amorphous Ni80Nb12Si8 oxide by ML-DFT-r2SCAN (remark: a learned potential made the glass) => static dielectric constant 13.1
K2LiPO4 (C2/m), P migration by the interstitial mechanism, charge: 2, path: the easiest by ML-HSE06 on a learned potential's paths => migration energy 0.78 eV
LuMgFe₄Co₄B₂ (P4/nmm) by ML-DFT-r2SCAN => K_0 148 GPa
AlP/In0.0625Al0.9375As0.375P0.625 on GaP(001) by ML-HSE06 with spin–orbit coupling (remark: this method failed a lab check) => ΔE_v (AlP relative to In₀.₀₆₂₅Al₀.₉₃₇₅As₀.₃₇₅P₀.₆₂₅) -0.41 eV
Ge2SeO6 (P42/mnm) by ML-r2SCAN+U => K_0 225 GPa
Ca₂Hf₇O₁₆ (R3̄), Ca hopping between interstitial positions, ion charge: 2, path: the easiest by ML-HSE06 on a learned potential's paths => migration energy 1.47 eV
ScZn10Ir4Pt9Au3 (I4/mmm) by ML-DFT-r2SCAN => plasma frequency 4.64 eV
melt-quenched amorphous Se-Ge-Sb (37 at.% Ge and 4 at.% Sb, balance Se) by ML-r2SCAN+D3 (remark: a learned potential made the glass) => predicted electronic band gap ignoring tail states 1.60 eV